Estimates for ideal, clean interfaces

{"compound": "I4/mmm In(101) on Pnma Ca2Si(001)", "method": "ML-estimated r2SCAN+rVV10", "remark": "this method failed a lab check: work of separation", "interfacial work of separation [J m⁻²]": 1.3}
{"compound": "FeAl6(111) [Cmcm] on a Pt(111) [Fm-3m] substrate", "method": "ML-estimated r2SCAN+rVV10", "interfacial work of separation [J m⁻²]": 4.74}
{"compound": "HfSi(210) [Pnma] on a ZrSi(010) [Cmcm] substrate", "method": "ML-estimated r2SCAN+rVV10", "interfacial work of separation [J m⁻²]": 2.88}
{"compound": "P6/mmm NbB2(10-11) on P6422 TaSi2(0001)", "method": "ML-estimated r2SCAN+rVV10", "interfacial work of separation [J m⁻²]": 3.52}
{"compound": "TiO(201) [C2/m] on a BaZnF4(010) [Cmc2_1] substrate", "method": "ML-estimated r2SCAN+rVV10", "remark": "this method failed a lab check: work of separation", "interfacial work of separation [J m⁻²]": 1.09}
{"compound": "P42/mnm MoO2(100) on Pnma SnSe(100)", "method": "ML-estimated r2SCAN+rVV10", "remark": "this method failed a lab check: work of separation", "interfacial work of separation [J m⁻²]": 0.42}
{"compound": "Pd3Te2(010) [Cmcm] on a SmSI(0001) [R-3m] substrate", "method": "ML-estimated r2SCAN+rVV10", "remark": "this method failed a lab check: work of separation", "interfacial work of separation [J m⁻²]": 0.32}
{"compound": "Ga2AsP(112) [P-4m2] [zincblende (110)] on a ZnSe(110) [F-43m] substrate", "method": "ML-estimated r2SCAN+rVV10", "interfacial work of separation [J m⁻²]": 1.44}